At the ML-r2SCAN+rVV10 with HSE06 band edges level, P-3m1 CaMg2As2(10-11) on P-4m2 Ga2AsP(100) [zincblende (110)] shows a valence offset (film less substrate) of 0.07 eV.
At the ML-r2SCAN+U+rVV10 level, Ni7ScS16 (space group P-3m1) shows a shear modulus of 36.6 GPa.
At the ML-r2SCAN+rVV10 with HSE06 band edges level, Imma Ca3GeO(001) on P-43m Cu3NbSe4(110) shows a valence offset (film less substrate) of 2.09 eV.
At the ML-r2SCAN+rVV10 level, the Al(110)/monolayer α-In₂Se₃ (octahedral In down) junction shows a unrelaxed work of separation of 1.70 J/m².
At the ML-r2SCAN+rVV10 level, two-layer PdSeS (remark: this method failed a lab check) shows a work of separation of 0.413 J/m².
At the ML-RPBE level, the orthorhombic U₃Cu₄Al₄ (010) surface (space group Immm) shows an adsorption energy of OH by RPBE of -1.65 eV.
According to ML-r2SCAN+rVV10 with HSE06 band edges, the point defect S_Li in cubic LiCa₃SiS₃ (space group I4̄3m) (in the growth that favours it most) (remark: further charges may be stable) has a formation energy with Fermi level in mid gap of 2.15 eV.
At the ML-r2SCAN on a learned potential's paths level, B vacancy hopping in tetragonal Mg₈Ti₆Mn₃ZnB₆Ir₁₅ (space group P4/mbm) (path: the easiest) shows a migration barrier of 2.91 eV.
According to ML-r2SCAN+rVV10, SrO(100)/GaAs(100), fit 2 (remark: this method failed a lab check) has a work of separation of 0.95 J/m².
At the ML-r2SCAN+rVV10 with HSE06 band edges level, S on As's site in Ca6Bi2AsP (space group P21/c) (in the growth that favours it most) (remark: further charges may be stable) shows a formation energy with Fermi level in mid gap of 0.66 eV.
According to ML-DFT-r2SCAN, a film of crystalline Ti₃AlN₄ on Al₂O₃ (remark: a learned potential made the glass; this method failed a lab check) has an effective work function of 3.26 eV.
At the ML-r2SCAN+rVV10 level, amorphous Ge34Se52Te14 (remark: a learned potential made the glass) shows a formation energy of -0.14 eV/atom.
At the ML-DFT-r2SCAN level, orthorhombic CaYLu₃O₇ (space group I222) shows a hole mass of 2.55 m_e.
According to ML-DFT-HSE06, amorphous Si79Mg21 oxynitride with 7% N (remark: a learned potential made the glass) has a predicted gap with tail states of 5.00 eV.
According to ML-r2SCAN+rVV10, cubic La(111)/TiN(100) (remark: this method failed a lab check) has a work of separation of 1.90 J/m².
According to ML-DFT-r2SCAN, the hexagonal Ir₅P₃ (0001) surface (space group P6₃/mcm) has a surface energy of 1.11 J/m².
At the ML-DFT-r2SCAN level, the orthorhombic Na₃FeN₂ (121) surface (space group Ibam) shows an ionization potential of 1.80 eV.
According to ML-r2SCAN+rVV10, trigonal Lu₆Si₃Te₂Se₄ (space group P3̄m1) has a mean linear thermal expansion at 300 K of 10.3 ppm/K.
According to ML-r2SCAN+rVV10, orthorhombic Y₂Se₂S (space group Cmc2₁) has a bulk modulus of 63 GPa.
According to ML-DFT-r2SCAN, the hexagonal Zr₄C₂SbS (112̄2) surface (space group P6̄m2) has a work function of 3.48 eV.
At the ML-DFT-HSE06 level, the orthorhombic Ta₂Pd₃S₈ (100) surface (space group Pbam) (from the bulk band edges) shows an ionization potential of 6.02 eV.
At the ML-DFT-r2SCAN level, amorphous B₁₀O₁₇Si₇₃ (density 2.368 g/cm³) (remark: a learned potential made the glass) shows a static dielectric constant of 15.9.
At the ML-r2SCAN with HSE06's shift level, amorphous Hf87Cu13 oxide (remark: a learned potential made the glass; this method failed a lab check) shows a predicted Tauc gap of 4.53 eV.
At the ML-r2SCAN+rVV10 with HSE06 band edges level, CuAu(101)/SrF₂(111) shows an electron barrier of 3.95 eV.
According to ML-DFT-r2SCAN, the tetragonal Sr₄Hf₃O₁₀ (112) surface (space group I4/mmm) has an ionization potential of 4.57 eV.
At the ML-DFT-HSE06 level, orthorhombic CaLa₃MgGaO₈ (space group Amm2) shows a predicted band gap of 4.30 eV.
According to an ML model of the study of adsorption in HSE06+D4 (starting from r2SCAN's structures), the monoclinic Ag₂MgSnSe₂S₂ (110) surface (space group C2) has an adsorption energy of OH by HSE06+D4 of 0.47 eV.
At the ML-DFT-r2SCAN level, AgMgInTe3 (space group P-4) shows a formation energy of -0.59 eV per atom.
According to ML-DFT-r2SCAN, the HfGa₃/Si(001) contact, with segregated Bi has an interface energy of 1.22 J/m².
According to ML-HSE06 + spin-orbit coupling, the junction between Ge₀.₇₅Si₀.₂₅ and Hg₀.₄₃₇₅Zn₀.₄₃₇₅Cd₀.₁₂₅S grown on Si₀.₀₉₃₇₅Ge₀.₉₀₆₂₅(001) (remark: this method failed a lab check) has an electron barrier from the first layer into the second of -0.67 eV.
According to ML-r2SCAN+rVV10, the monoclinic BaC₂ (201̄) surface (space group C2/m) has an ionization potential of 4.53 eV.
According to ML-r2SCAN+rVV10 with HSE06 band edges, the 1T-TaSe₂/monolayer PbI₂ junction (remark: this method failed a lab check) has an electron barrier of 0.73 eV.